Machine-learning estimates, not calculations

film of P6̄m2 tungsten carbide (101̄0) on Pnma IrGe(011) by estimated r²SCAN+rVV10 => interfacial work of separation 2.87 J m⁻²
Cmc21 Ag2GeS3(100) on I-42d CuGaS2(101) by estimated r²SCAN+rVV10 => interfacial work of separation 0.55 J m⁻²
R-3m ScAlCO(01-12) on I41/amd ThSiO4(110) by estimated r²SCAN+rVV10 => interfacial work of separation 0.98 J m⁻²
film of Pnma zirconium monogermanide (001) on I4/mmm VNi₃(101) by estimated r²SCAN+rVV10 => interfacial work of separation 3.7 J m⁻²
film of P6₃/mmc tungsten disulfide (0001) on Fm3̄m barium magnesium tungstate (111) by estimated r²SCAN+rVV10 => interfacial work of separation 0.47 J m⁻²
film of Pmmn copper germanide (100) on Im3̄m tungsten(110) by estimated r²SCAN+rVV10 => interfacial work of separation 3.88 J m⁻²
film of I4/mcm Pt₃Ge(112) on P4/nmm calcium hydride bromide (001) by estimated r²SCAN+rVV10 (remark: this method failed a lab check: work of separation) => interfacial work of separation 0.43 J m⁻²
film of P3̄m1 tantalum hemicarbide (101̄0) on P6₃/mmc ruthenium(101̄0) by estimated r²SCAN+rVV10 => interfacial work of separation 6.52 J m⁻²
film of P3̄m1 neodymium oxyselenide (011̄1) on P4/nmm bismuth oxyiodide (001) by estimated r²SCAN+rVV10 => interfacial work of separation 0.42 J m⁻²
P63/mmc Os(10-10) on P-43n Ag3PO4(100) by estimated r²SCAN+rVV10 (remark: this method failed a lab check: work of separation) => interfacial work of separation 2.2 J m⁻²
Y(0001) on Ru-ended RuSi(111) (caesium chloride structure) by estimated r²SCAN+rVV10 (remark: this method has passed no lab check, and failed one on pairs that react) => interfacial work of separation 3.92 J m⁻²
Pm-3m SrHg(110) on Fm-3m CaF2(111) by estimated r²SCAN+rVV10 (remark: this method failed a lab check: work of separation) => interfacial work of separation 0.51 J m⁻²
film of P6/mmm tantalum diboride (101̄2) on R3̄m RbHoSe₂(101̄4) by estimated r²SCAN+rVV10 (remark: this method failed a lab check: work of separation) => interfacial work of separation 1.27 J m⁻²
film of Fm3̄m platinum(110) on Pbam Ru₅Si₃(110) by estimated r²SCAN+rVV10 => interfacial work of separation 5.12 J m⁻²
film of P4₂/mnm iron(II) fluoride (110) on F4̄3m boron phosphide (100) by estimated r²SCAN+rVV10 => interfacial work of separation 1.18 J m⁻²
film of Fm3̄m titanium nitride (100) on Cmcm Y₃Ge₄(001) by estimated r²SCAN+rVV10 => interfacial work of separation 1.14 J m⁻²
film of Pm3̄m TmTl(110) on P6/mmm lithium nitride (101̄0) by estimated r²SCAN+rVV10 (remark: this method failed a lab check: work of separation) => interfacial work of separation 1.35 J m⁻²
P4/mmm MnPt(110) on P21/m Nb2Se3(10-1) by estimated r²SCAN+rVV10 => interfacial work of separation 1.41 J m⁻²
film of R3̄m Bi₄Se₃(0001) on Pnma tin sesquisulfide (001) by estimated r²SCAN+rVV10 (remark: this method failed a lab check: work of separation) => interfacial work of separation 0.29 J m⁻²
film of Pm3̄m NdHg(100) on Cmcm titanium disilicide (021) by estimated r²SCAN+rVV10 => interfacial work of separation 2.76 J m⁻²
film of Pm3̄m VTc(110) on P4/nmm Bi₂OS₂(001) by estimated r²SCAN+rVV10 (remark: this method failed a lab check: work of separation) => interfacial work of separation 2.56 J m⁻²
film of Cmmm Nb₅B₆(010) on P4₂/mnm iridium oxide (110) by estimated r²SCAN+rVV10 => interfacial work of separation 5.18 J m⁻²
Pnma Sb2S3(101) on Pm-3m CsPbCl3(100) by estimated r²SCAN+rVV10 => interfacial work of separation 0.33 J m⁻²
film of Ccce AuSn₄(010) on P4̄m2 HgCdTe₂(001) [zincblende (100)] by estimated r²SCAN+rVV10 (remark: this method failed a lab check: work of separation) => interfacial work of separation 0.41 J m⁻²